rhenium (0001)/B-type pentoxide-type tantalum pentoxide (100) was studied in ML-r2SCAN+rVV10 with HSE06 band edges, where its n-SBH equals 1.13 eV.
bismuth (0001)/boron nitride (0001) (layered boron nitride type) was studied in ML-r2SCAN+rVV10 with HSE06 band edges, where its n-SBH equals 2.93 eV.